Surrogate-model predictions

## cubic HfRu(111) on a cubic MgPd(110) substrate
ML-predicted r²SCAN+rVV10 results
separation work: 3.07 J m-2

## body-centered cubic Li(100) on an orthorhombic Ir₂Si(100) substrate
ML-predicted r²SCAN+rVV10 results
separation work: 3.33 J m-2

## P-3m1 CaMg2As2(0001) on I41/amd BaCu2O2(100)
ML-predicted r²SCAN+rVV10 results
separation work: 1.3 J m-2

## hexagonal WC(101̄1) on a hexagonal BaAg₅(0001) substrate
ML-predicted r²SCAN+rVV10 results
separation work: 2.39 J m-2